Estimated by a model fitted to DFT

surrogate DFT-HSE06 gives a defect pair of a nitrogen interstitial and an oxygen interstitial in quartz (SiO<sub>2</sub>) (P3<sub>2</sub>21, trigonal) a binding energy (positive if they attract) (N_i(0) + O_i(0) → N_i–O_i(0)) of 2.68 eV.
estimated DFT-HSE06 gives a defect pair of a lanthanum-on-hafnium substitution and a sodium-on-hafnium substitution in HfO<sub>2</sub> (Pca2<sub>1</sub>, orthorhombic) a binding energy (positive if they attract) (La_Hf(0) + Na_Hf(+1) → La_Hf–Na_Hf(+1)) of 0.77 eV.
ML-predicted DFT-HSE06 gives W on C's site next to Zn on C's site in 3C-SiC (F-43m) a binding energy (positive if they attract) (W_C(+2) + Zn_C(-1) → W_C–Zn_C(+1)) of 1.35 eV.
surrogate DFT-HSE06 predicts that a defect pair of a sulfur-on-nitrogen substitution and a gallium vacancy defect in hexagonal GaN has a binding energy (positive if they attract) (S_N(+1) + v_Ga(-2) → S_N–v_Ga(-1)) of 2.58 eV.